Within ML-r2SCAN with HSE06 band edges, interstitial H in Mg5Zr3P4N14 in Pca21 (in the growth that favours it most) (remark: further charges may be stable) is found to have a formation energy with Fermi level at valence band top (charge -1) of 4.26 eV. An Al(Sr) center in Al2B2O7Sr in R-3c (Δμ at the growth limit of lowest defect ΔHf) was studied in ML-r2SCAN with HSE06 band edges (remark: further charges may be stable), where its formation energy with Fermi level at valence band top (charge -1) equals 9.59 eV. Within ML-r2SCAN+rVV10 with HSE06 band edges, an In(Cd) center in Cd9Hg4Te16Zn3 in P4/m (Δμ at the growth limit of lowest defect ΔHf) (remark: further charges may be stable) is found to have a formation energy with Fermi level at valence band top (charge -1) of 2.12 eV. Within ML-r2SCAN with HSE06 band edges, a N(O) center in Ca5Ga6O14 in Cmc21 (Δμ at the growth limit of lowest defect ΔHf) (remark: further charges may be stable) is found to have a formation energy with Fermi level at valence band top (charge -1) of 4.84 eV.